Compound	Method	Remark	Electron barrier [eV]
single-layer SnSe2 supported on MoSi2 (110)	ML-r²SCAN+rVV10 with HSE06 band edges	this method failed a lab check	0.10
single-layer MoTe2 supported on graphite	ML-r²SCAN+rVV10 with HSE06 band edges	this method failed a lab check	0.85
single-layer ZrS3 supported on Cu (110)	ML-r²SCAN+rVV10 with HSE06 band edges	this method failed a lab check	0.22
single-layer BiOCl supported on Sn (100)	ML-r²SCAN+rVV10 with HSE06 band edges	this method failed a lab check	-0.23
monolayer WSe2 on Ag(111)	ML-r²SCAN+rVV10 with HSE06 band edges	this method failed a lab check	0.53
single-layer PtS2 supported on PtTe	ML-r²SCAN+rVV10 with HSE06 band edges	this method failed a lab check	0.83
single-layer phosphorene supported on Cu (110)	ML-r²SCAN+rVV10 with HSE06 band edges	this method failed a lab check	0.44
monolayer BiOI on Ni(100)	ML-r²SCAN+rVV10 with HSE06 band edges	this method failed a lab check	-0.52
single-layer PbI2 supported on Ru (10-11)	ML-r²SCAN+rVV10 with HSE06 band edges	this method failed a lab check	0.38
single-layer MoSe2 supported on Pd (100)	ML-r²SCAN+rVV10 with HSE06 band edges	this method failed a lab check	0.99
single-layer ZrS3 supported on Mg (10-10)	ML-r²SCAN+rVV10 with HSE06 band edges	this method failed a lab check	0.05
single-layer PbI2 supported on PtTe	ML-r²SCAN+rVV10 with HSE06 band edges	this method failed a lab check	0.56